## non-crystalline Ge0.69Ta0.31O2.155
ML-hybrid DFT (HSE06) results
remark: a learned potential made the glass
estimated bandgap with tail states: 4.87 eV

## amorphous Mg54Si35La11 oxynitride with 35% N
ML-DFT (r2SCAN) results
remark: a learned potential made the glass
estimated bandgap with tail states: 2.92 eV

## amorphous Ge20Si29As11Te40
ML-hybrid DFT (HSE06) results
remark: a learned potential made the glass
estimated band gap E_g excluding band-tail states: 1.50 eV

## non-crystalline Al0.67Sc0.19Si0.14O1.57
ML-hybrid DFT (HSE06) results
remark: a learned potential made the glass
estimated bandgap with tail states: 5.46 eV

## non-crystalline Ga0.15As0.11Te0.74
ML-r²SCAN+D3 results
remark: a learned potential made the glass
estimated band gap E_g excluding band-tail states: 0.94 eV

## non-crystalline Si0.09As0.49Te0.42
ML-r²SCAN+D3 results
remark: a learned potential made the glass
estimated band gap E_g excluding band-tail states: 1.14 eV

## non-crystalline Si0.45Sr0.31Al0.24O1.57
ML-DFT (r2SCAN) results
remark: a learned potential made the glass
estimated bandgap with tail states: 4.32 eV

## non-crystalline Ge0.37Te0.11S0.52
ML-r²SCAN+D3 results
remark: a learned potential made the glass
estimated band gap E_g excluding band-tail states: 1.73 eV

## non-crystalline As0.22Sb0.05Te0.55Se0.18
ML-r²SCAN+D3 results
remark: a learned potential made the glass
estimated band gap E_g excluding band-tail states: 1.03 eV

## non-crystalline Ge0.23As0.15Sb0.15Te0.47
ML-r²SCAN+D3 results
remark: a learned potential made the glass
estimated band gap E_g excluding band-tail states: 1.00 eV

## non-crystalline Ga0.2Te0.54Se0.26
ML-hybrid DFT (HSE06) results
remark: a learned potential made the glass
estimated band gap E_g excluding band-tail states: 1.38 eV

## amorphous As88Sc12 oxide
ML-DFT (r2SCAN) results
remark: a learned potential made the glass
estimated bandgap with tail states: 3.34 eV

## non-crystalline Ge0.13Si0.18S0.69
ML-hybrid DFT (HSE06) results
remark: a learned potential made the glass
estimated band gap E_g excluding band-tail states: 3.35 eV

## amorphous Sb17Te47Se36
ML-r²SCAN+D3 results
remark: a learned potential made the glass
estimated band gap E_g excluding band-tail states: 0.94 eV

## amorphous Si72La15Ta13 oxide
ML-DFT (r2SCAN) results
remark: a learned potential made the glass
estimated bandgap with tail states: 4.20 eV

## non-crystalline Ga0.65La0.35O1.5
ML-DFT (r2SCAN) results
remark: a learned potential made the glass
estimated bandgap with tail states: 3.62 eV

## non-crystalline silicon aluminum scandium oxynitride (Al/(Si+Al+Sc) = 0.36, Sc/(Si+Al+Sc) = 0.04, N/(N+O) = 0.33)
ML-hybrid DFT (HSE06) results
remark: a learned potential made the glass
estimated bandgap with tail states: 4.33 eV

## non-crystalline Ta0.11Sb0.31Te0.09Se0.49
ML-hybrid DFT (HSE06) results
remark: a learned potential made the glass
estimated band gap E_g excluding band-tail states: 1.78 eV

## non-crystalline Ge0.36Si0.08Se0.32S0.24
ML-r²SCAN+D3 results
remark: a learned potential made the glass
estimated band gap E_g excluding band-tail states: 1.81 eV

## non-crystalline Ge0.36Si0.06Sb0.03Te0.1Se0.45
ML-r²SCAN+D3 results
remark: a learned potential made the glass
estimated band gap E_g excluding band-tail states: 1.45 eV

## amorphous Mg46Si35Al19 oxide
ML-hybrid DFT (HSE06) results
remark: a learned potential made the glass
estimated bandgap with tail states: 5.25 eV

## non-crystalline La0.38Al0.36Si0.14Sc0.12O1.57
ML-hybrid DFT (HSE06) results
remark: a learned potential made the glass
estimated bandgap with tail states: 5.38 eV

## amorphous Sb15Ga17Se43Te25
ML-hybrid DFT (HSE06) results
remark: a learned potential made the glass
estimated band gap E_g excluding band-tail states: 1.61 eV

## non-crystalline Sb0.79Te0.21
ML-hybrid DFT (HSE06) results
remark: a learned potential made the glass
estimated band gap E_g excluding band-tail states: 1.15 eV